Calculated results with some random noise added

monoclinic HfO2, S_O substitutional defect next to one Li atom in an interstitial position | approximate HSE06 (remark: S_O–Li_i(+7) may not be converged; the host may rearrange around S_O–Li_i(+7); the host may rearrange around S_O(+6); S_O(+6) may not be converged; a level of S_O–Li_i may be missing) | charge-conserving binding energy for S_O(+6) + Li_i(+1) → S_O–Li_i(+7): -1.74 eV
SiC, +2 state of interstitially diffusing Ca, 4H | approximate HSE06 | long-range migration barrier (within the (0 0 1) plane): 2.42 eV
alpha-Al2O3 [R-3c], Si_Al-V_Al complex | approximate HSE06 (remark: Si_Al–v_Al(+2) can rearrange into a lower defect; the host may rearrange around Si_Al–v_Al(+2); Si_Al–v_Al can rearrange into a lower defect; the host may rearrange around v_Al(+1); v_Al can rearrange into a lower defect) | binding energy associated with Si_Al(+1) + v_Al(+1) → Si_Al–v_Al(+2): 0.04 eV
wurtzite GaN, Li on Ga's site next to Zn on Ga's site | approximate HSE06 (remark: the host may rearrange around Li_Ga–Zn_Ga(0)) | neutral complex dissociation energy: 0.93 eV